formula  space group  functional  total solar absorptance of an opaque surface [%]
Fe2MnAl2  R-3m  ML-DFT-r2SCAN  43.7
Ag2RuIn  P4/mmm  ML-DFT-r2SCAN  46.4
Ba2ScSi2Ni4Au  R-3m  ML-DFT-r2SCAN  46.4
Ca4NiAu3  Pmm2  ML-DFT-r2SCAN  40.4
Zn2Au3Al2  C2/m  ML-DFT-r2SCAN  25.9
Hf3NbGa2  Cmmm  ML-DFT-r2SCAN  44.2
CoBi5  Pmma  ML-DFT-r2SCAN  36.4
ZrZnSi2  Immm  ML-DFT-r2SCAN  43.1
CuCaZn6  P4/mmm  ML-DFT-r2SCAN  17.3
La4Y2Nb3Ge12Ir3Pt6  Pmm2  ML-DFT-r2SCAN  48.6
CaNiPdAs2  I-4m2  ML-DFT-r2SCAN  47.2
NiPt3In4  R3  ML-DFT-r2SCAN  39.2
La10Al5Br4  I4/mcm  ML-r2SCAN+rVV10  46.7
TiPdSb  P6_3mc  ML-DFT-r2SCAN  51.0
CaYPt2Al  I-4m2  ML-DFT-r2SCAN  42.3
Ca7Zn2Ge2Ru2Pt  R-3m  ML-DFT-r2SCAN  47.2